Estimated by a model fitted to DFT

{"formula": "cubic Ge(111)/tetragonal BaTiO3(100) junction", "xc": "ML-predicted r2SCAN+rVV10", "work of separation [J/m²]": 0.9}
{"formula": "Cd(0001) on a MnP-structured IrSi(011) substrate", "xc": "ML-predicted r2SCAN+rVV10", "remark": "this method has passed no lab check, and failed one on pairs that react", "work of separation [J/m²]": 1.7}